To the reader: each result here is what a machine-learned model estimates the named functional would give, not a calculation or measurement. Some random noise has been added.

Applied to an interstitial Li atom at the TaC/Ge(110) interface (remark: an idealized interface), ML-estimated r2SCAN gives the segregation energy (best interface site versus semiconductor bulk, negative values favour pile-up) as -0.4 eV.
For interstitial Sc at the YGe/Si(111) interface (remark: an idealized interface), the interfacial segregation energy at the ML-estimated r2SCAN level of theory is about -1.4 eV.
For an interstitial Zn atom at the interface of LaSi on Ge(110) (remark: an idealized interface), we find the ML-estimated r2SCAN interface segregation energy (referenced to the dopant inside the semiconductor, negative if the best interface site attracts it) to be -2.7 eV.
The value we adopt for the ML-estimated r2SCAN dopant segregation energy (positive if the dopant prefers the semiconductor interior to every interface site) of the amorphous Tm0.7Al0.3O0.91N0.39/SiGe3(001) heterointerface hosting Sb occupying one Si site (remark: an idealized interface; a learned potential made the glass) is about -1.1 eV.
The value we adopt for the ML-estimated r2SCAN interface segregation energy (referenced to the dopant inside the semiconductor, negative if the best interface site attracts it) of the In-on-Ge substitution sitting between the Sc (hcp) film and the Ge(110) surface (remark: an idealized interface) is -1.07 eV.
The bulk-to-interface segregation energy obtained with ML-estimated r2SCAN for the Nb (bcc)/Si(110) heterointerface hosting a single Cu interstitial (remark: an idealized interface) is -1.8 eV.
Modelling a single Na interstitial at the interface that Si(110) forms with Mo3Ga (relaxed from COD 4003990) (remark: an idealized interface) with ML-estimated r2SCAN, one finds that the segregation energy per atom (most stable interface position minus a position inside the semiconductor) is -1.2 eV.
What does ML-estimated r2SCAN give for the segregation energy (negative when the best interface site is more stable than a site inside the semiconductor) of substitutional Bi on the Si site sitting between the Y (hcp) film and the Si(110) surface (remark: an idealized interface)? about -1.4 eV.
Modelling interstitial Ru at the plane of contact between SrSi and Si(110) (remark: an idealized interface) with ML-estimated r2SCAN, one finds that the segregation energy (dopant energy at the best interface site minus that inside the semiconductor) is -2.0 eV.
The ML-estimated r2SCAN data give the dopant segregation energy (best interface site relative to the semiconductor interior, negative if the interface is preferred) for the Sc interstitial located at the Si(001)/amorphous Ta0.7La0.3O2.2 boundary (remark: an idealized interface; a learned potential made the glass) as about -4.8 eV.
